Machine-learning estimates for materials that may not exist:

ML-HSE06 hybrid DFT run on Mg2AlBrN2 [#10] finished: predicted VBM–CBM gap = 3.86 eV
ML-HSE06 hybrid DFT run on NaSrNpO4 [I4mm] finished: predicted VBM–CBM gap = 2.73 eV
ML-HSE06 hybrid DFT run on CsScGeSe3 [#11] finished: predicted VBM–CBM gap = 1.48 eV
ML-HSE06 hybrid DFT run on HfBe4F12 [P43212] finished: predicted VBM–CBM gap = 9.47 eV